## SrCa$_3$Mg$_6$As$_6$Pd$_{21}$ (I4/mmm)
ML-r2SCAN meta-GGA results
figure of merit ρ$_{0λ}$: 22.0 ×10⁻¹⁶ Ω m²

## ScSi$_3$Zn$_4$ (P4/mmm)
ML-r2SCAN meta-GGA results
figure of merit ρ$_{0λ}$: 21.2 ×10⁻¹⁶ Ω m²

## Rh$_3$AuSc$_6$ (P2$_1$/m)
ML-r2SCAN meta-GGA results
figure of merit ρ$_{0λ}$: 28.2 ×10⁻¹⁶ Ω m²

## TiZr$_4$Hf$_2$Y (P4/mmm)
ML-r2SCAN meta-GGA results
figure of merit ρ$_{0λ}$: 10.6 ×10⁻¹⁶ Ω m²

## Pt$_7$Zr$_3$Si$_4$ (C2/m)
ML-r2SCAN meta-GGA results
figure of merit ρ$_{0λ}$: 27.8 ×10⁻¹⁶ Ω m²

## Ca$_5$AgBa (C2/c)
ML-r2SCAN meta-GGA results
figure of merit ρ$_{0λ}$: 36.2 ×10⁻¹⁶ Ω m²

## ScRuNi2 (Amm2)
ML-r2SCAN meta-GGA results
figure of merit ρ$_{0λ}$: 12.3 ×10⁻¹⁶ Ω m²

## FeZrHfGe$_2$ (C2/m)
ML-r2SCAN meta-GGA results
figure of merit ρ$_{0λ}$: 34.3 ×10⁻¹⁶ Ω m²